Surrogate-model predictions

orthorhombic ScSi(010) on an orthorhombic V6Si5(011) substrate | surrogate r2SCAN+rVV10 | work per unit area to separate the interface into two free surfaces: 2.75 J/m^2